Estimated by a model fitted to DFT

- α-Al2O3 in R-3c, Li on Al's site next to Mg on Al's site: ML-estimated DFT-HSE06 (remark: shallow levels aren't counted) acceptor ionization energy (0/-) 1.17 eV
- baddeleyite (ZrO$_{2}$), yttrium on the zirconium site paired with carbon on the zirconium site: estimated DFT-HSE06 (remark: shallow levels aren't counted) (+/0) defect level above the top of the valence band 0.73 eV
- beta-Ga$_{2}$O$_{3}$, native oxygen interstitial paired with boron on the gallium site: ML-DFT-HSE06 (remark: shallow levels aren't counted) (0/2-) defect level above the top of the valence band 3.37 eV
- wurtzite ZnO, copper on the zinc site paired with arsenic on the zinc site: estimated DFT-HSE06 (remark: shallow levels aren't counted) (+/0) defect level above the top of the valence band 2.3 eV